Crystal & Symmetry & System & Method & Remark & Acceptor ionization energy (0/−1) [eV] \\
\hline
SnO(SeO$_{3}$) & Ima2 & Sn vacancy (V$_{Sn}$) & ML-HSE06 hybrid DFT & further charges may be stable & 1.69 \\